# Output of a DFT surrogate (not calculations)

ML-r2SCAN+rVV10 predicts that F-43m SiGe(110) deposited on R-3m RbLaS2(10-14) has an interface dipole barrier of 1.94 eV.

ML-r2SCAN+U shifted to the HSE06 gap gives monoclinic Cu3Mg3O8Sr2 (space group P21/m) a birefringence Δn at long wavelengths of 0.39.

ML-r2SCAN+rVV10 gives melt-quenched amorphous Si22Te57Se21 (remark: a learned potential made the glass) a ⟨CN⟩ of 2.5.

ML-r2SCAN with spin–orbit coupling predicts that BiInS3 (space group Pcca) has a r2SCAN band gap with spin-orbit coupling of 1.42 eV.

ML-r2SCAN gives monoclinic BeDy3LaS7 (space group Cm) a vibrational free energy at 100 K of 34.9 meV per atom.

ML-r2SCAN gives Sr2MgIr2Al (space group Ibam) a smallest principal plasma frequency of 1.79 eV.

ML-r2SCAN+U predicts that monoclinic Mg3Mo2O20W3 (space group C2/c) has a max. atomic moment of 0.72 Bohr magnetons.

ML-r2SCAN gives Ca8Ga8Ru6C9 (space group Pm) a bulk modulus under hydrostatic loading of 77 GPa.

ML-r2SCAN+rVV10 predicts that La7TcBr12 (space group R-3) has a bulk modulus under hydrostatic loading of 19 GPa.

ML-r2SCAN predicts that triclinic Cu3Mg12Sc2Y (space group P1) has a maximum ρλ over the transport axes of 22.1 ×10⁻¹⁶ Ω m².

ML-r2SCAN+rVV10 with HSE06 band edges predicts that C on As's site in MgCdSn2As4 (space group I-4) (in the growth that favours it most) (remark: further charges may be stable) has a charge-state -1 formation energy (EF at the VB maximum) of 3.27 eV.

ML-r2SCAN predicts that trigonal NiO6WZr (space group P-31c) has a highest phonon frequency ω_max of 808 cm-1.